Crystal	Space group	System	Theory	Remark	Result
cubic Ga₈Ni₈MoY₇	F-43m	-	ML-HSE06	-	predicted bandgap energy 0.00 eV
tetragonal AlGaZnGeN₄	I-4	-	ML-DD-RSH-CAM with spin-orbit coupling	-	predicted bandgap energy 4.26 eV
cubic RhMnVTi	F-43m	-	ML-r²SCAN	-	predicted bandgap energy 0.00 eV
β-AlIn0.5Ga0.5O3/β-Al1.5Ga0.5O3 on β-Ga2O3(−201)	-	-	an ML model of a dielectric-dependent hybrid+SOC	this method failed a lab check	valence band step from β-Al₁.₅Ga₀.₅O₃ to β-AlIn₀.₅Ga₀.₅O₃ 0.62 eV
tetragonal CaNaSb	P4/nmm	(100)-oriented surface	ML-r²SCAN	-	ionization potential 3.52 eV
crystalline Re₃Ti/a-ZrO₂ interface, with 2 interfacial O atoms per nm²	-	-	ML-r²SCAN	a learned potential made the glass	work of separation W_sep without relaxation 3.46 J m⁻²
triclinic InCuSb₄Se₈	P-1	neutral Sb vacancy, Sb-rich conditions	ML-r²SCAN	-	ΔE_f 1.43 eV
hexagonal CaSe	P6₃/mmc	(10-10)-oriented surface	ML-r²SCAN	-	r2SCAN E_ad(NH₂) 0.72 eV
Al	Fm-3m	dilute Ag solute	ML-r²SCAN	-	solution enthalpy referenced to the pure solute element 0.21 eV
orthorhombic CuSr₂Ge	Cmcm	(100)-oriented surface	ML-r²SCAN	-	E_ads(O) from r2SCAN -2.24 eV
TaIn8	I4/mmm	(301) surface	ML-r²SCAN	-	γ_surf 0.47 J m⁻²
Ga₂AsP (001)–WN interface	-	-	ML-r²SCAN	-	interface energy -0.94 J m⁻²
BaPtSi	P213	-	ML-r²SCAN	-	resistivity ρ at 300 K 33.8 μΩ cm
monoclinic ZnYH₅	C2/c	-	ML-r²SCAN	-	effective mass of electrons 0.64 m0
two-layer Ta₂S slab	-	-	ML-r2SCAN+rVV10	this method failed a lab check	interlayer separation energy 0.622 J m⁻²
hexagonal RhHo₆Sb₂	P-62m	(11-20)-oriented surface	ML-r²SCAN	-	γ_surf 1.01 J m⁻²